| Compound | Space group | System | Theory | Remark | Result |
|---|---|---|---|---|---|
| InNS2Zn2 | Imm2 | absolute temperature 300 K | ML-r2SCAN | - | lattice thermal conductivity along the c axis 19.3 W m-1 K-1 |
| lutetium molybdenum oxide LuMoO3 | Cmcm | - | ML-r²SCAN with spin–orbit coupling | - | valence-band spin splitting 0.00 meV |
| Ti2WIn intermetallic | P4/mmm | - | ML-r2SCAN | - | Debye temperature 348 K |
| potassium calcium vanadium chloride KCaVCl6 | P-31c | - | ML-r²SCAN+U+rVV10 | - | cv at 298 K 0.619 J g⁻¹ K⁻¹ |
| tantalum titanium carbide Ta2TiC3 | P21/m | neutral Ti vacancy defect, μ_Ti at the Ti-rich limit | ML-r2SCAN | - | change in net magnetic moment 0.01 Bohr magnetons |
| AuFMg2O2 | R-3m | - | ML-r²SCAN shifted to the HSE06 gap | - | static electronic birefringence 0.230 |
| O8TeTi3 | P3m1 | neutral O vacancy defect | ML-r2SCAN | - | M_tot(with vacancy) − M_tot(pristine) -0.001 Bohr magnetons |
| CuIrO6S | C2/c | - | ML-r²SCAN+U | - | resistivity–mean free path product along the best axis 60.3 ×10⁻¹⁶ Ω m² |
| FeOF | Pmmn | - | ML-r²SCAN+U+rVV10 | - | θD (from mean phonon frequency) 645 K |
| AgAu4Zn2Al intermetallic | R-3m | - | ML-r2SCAN | - | real part of the dielectric function at 633 nm -16.5 |
| AgAl3H6O14S2 | R-3m | - | ML-r2SCAN | - | hole effective mass along c 12.2 m0 |
| AlAs4Cs3GaIn | P21 | C incorporated on the As sublattice | ML-r²SCAN+rVV10 with HSE06 band edges | further charges may be stable | charge-state transition level (0/−1) under the CBM 1.09 eV |